1. W (wolfram), isolated V solute atom: ML-r²SCAN solution energy E_sol (elemental solute reference) -0.37 eV
2. Cs (P4132), dilute Ta solute: ML-r²SCAN solution energy E_sol (elemental solute reference) 2.26 eV
3. Cu (copper), isolated Zr solute atom: ML-r²SCAN solution energy E_sol (elemental solute reference) 0.72 eV
4. Sb (elemental antimony) (Fm-3m, #225), isolated Al solute atom: ML-r²SCAN solution energy E_sol (elemental solute reference) 0.01 eV
5. Pt (Fm-3m), dilute Al solute: ML-r²SCAN solution energy E_sol (elemental solute reference) -2.96 eV
6. Sc (scandium) (Im-3m, #229), isolated Nb solute atom: ML-r²SCAN solution energy E_sol (elemental solute reference) 0.67 eV
7. As (R-3m), dilute Cu solute: ML-r2SCAN+rVV10 solution energy E_sol (elemental solute reference) 0.91 eV
8. Bi (elemental bismuth) (C2/m, #12), isolated Ag solute atom: ML-r2SCAN+rVV10 solution energy E_sol (elemental solute reference) 0.72 eV
9. Pd (palladium), isolated Si solute atom: ML-r²SCAN solution energy E_sol (elemental solute reference) -1.83 eV
10. Hf (hafnium metal) (P6₃/mmc, #194), isolated Nb solute atom: ML-r²SCAN solution energy E_sol (elemental solute reference) 0.64 eV
11. Mo (Im-3m), dilute Ti solute: ML-r²SCAN solution energy E_sol (elemental solute reference) -0.98 eV
12. Zr (zirconium) (P6₃/mmc, #194), isolated Fe solute atom: ML-r²SCAN solution energy E_sol (elemental solute reference) 1.05 eV
13. Sn (elemental tin) (I4₁/amd, #141), isolated Al solute atom: ML-r²SCAN solution energy E_sol (elemental solute reference) 0.38 eV